Machine-learning estimates, not calculations

Within estimated HSE06, Mg on Hf's site next to interstitial Mn in monoclinic HfO2 (remark: shallow levels aren't counted) is found to have a ε(+2/+1) referenced to the valence band edge of 2.05 eV.